Machine-learning estimates:

- C2/m Ga2O3(100) on Fm-3m BaF2(110): ML-r2SCAN+rVV10 with HSE06 band edges valence band offset E_v(film) − E_v(substrate) 1.87 eV
- Bi2O2Se (101)/hexagonal CdS (10-10) junction: ML-r2SCAN+rVV10 with HSE06 band edges valence band offset E_v(film) − E_v(substrate) 0.59 eV
- Fm-3m PbSe(110) on Cc Cu2GeS3(010): ML-r2SCAN+rVV10 with HSE06 band edges valence band offset E_v(film) − E_v(substrate) 0.14 eV
- HfSe2 (0001)/rhombohedral Ga2O3 (0001) junction: ML-r2SCAN+rVV10 with HSE06 band edges valence band offset E_v(film) − E_v(substrate) 1.19 eV
- SrBr2 (110)/MoSe2 (0001) junction: ML-r2SCAN+rVV10 with HSE06 band edges valence band offset E_v(film) − E_v(substrate) -1.51 eV
- AlInAs2 (100) [zincblende (110)]/Ge (111) junction: ML-r2SCAN+rVV10 with HSE06 band edges valence band offset E_v(film) − E_v(substrate) -0.86 eV
- Gd3NbO7 (100)/TiO2 (110) (P42/mnm) junction, coincidence cell 2: ML-r2SCAN+rVV10 with HSE06 band edges (remark: 4f levels left out) valence band offset E_v(film) − E_v(substrate) -0.05 eV
- PtS2 (0001)/tetragonal BaTiO3 (110) junction: ML-r2SCAN+rVV10 with HSE06 band edges valence band offset E_v(film) − E_v(substrate) 1.18 eV